Q: What does ML-r²SCAN+rVV10 give for a-Ge22Si39Te6Se33 (remark: a learned potential made the glass)?
A: The Young's modulus E is 45.4 GPa.

Q: What does ML-r²SCAN+rVV10 give for amorphous Al87W13 oxide (remark: a learned potential made the glass)?
A: The Young's modulus E is 132 GPa.